These calculated values have been blurred a little, so none is exact

approximate HSE06 gives Al_{Zr}–Si_{Hf} in HfZrO₄ (Pc, monoclinic) (atomically ordered alloy) (remark: some electrons of Al_Zr–Si_Hf(-2) may be the host's own) a binding energy (positive if they attract) (Al_Zr(-1) + Si_Hf(-1) → Al_Zr–Si_Hf(-2)) of 0.17 eV. approximate HSE06 predicts that S on O's site next to a vacancy of O in α-quartz SiO2 (P3221) (remark: S_O–v_O(-2) has rearranged away from the named sites; the host may rearrange around S_O–v_O(-2)) has a binding energy (positive if they attract) (S_O(0) + v_O(-1) + e⁻ → S_O–v_O(-2)) of 0.56 eV. approximate HSE06 gives Sc_{Hf}–Si_{Hf} in monoclinic HfO₂ (P2₁/c, monoclinic) a binding energy (positive if they attract) (Sc_Hf(-1) + Si_Hf(0) → Sc_Hf–Si_Hf(-1)) of 0.3 eV. approximate HSE06 predicts that Mg_{Al}–N_{O} in corundum (Al₂O₃) has a transition level above valence band (+1/0) of 1.55 eV.